| Compound | Symmetry | Theory | Result |
|---|---|---|---|
| Sr3MgSn2O8 | P-3m1 | ML-r2SCAN | hole density-of-states effective mass 7.7 m0 |
| copper magnesium fluoride Cu₂MgF₆ | Pnnm, #58 | ML-r2SCAN | specific heat c_v at 298 K 0.712 J/g·K |
| cobalt hafnium copper oxide Co₂HfCuO₆ | Pna2₁, #33 | ML-r2SCAN+U+rVV10 | largest local moment 2.18 μ_B |
| Mn₃Sn(PO₄)₆ | P1, #1 | ML-r2SCAN+U | second-order elastic constant C12 30 GPa |